Surrogate-model predictions (not calculations)

| Compound | Symmetry | Method | Result |
|---|---|---|---|
| Rb2W2O7 | P21/c, No. 14 | ML-r2SCAN shifted to the HSE06 gap | V-number 24.9 |
| Sr7Cu16Sn16Au | P2, No. 3 | ML-r2SCAN | phonon free energy at 298 K -52 meV atom⁻¹ |